Estimates from a network trained on simulations for known or invented materials (not first-principles results)

[ML-r²SCAN] Cu3Sb (space group Pmmn), Cu and Sb on each other's sites, charge: 0: energy to exchange two nearby atoms = 0.9 eV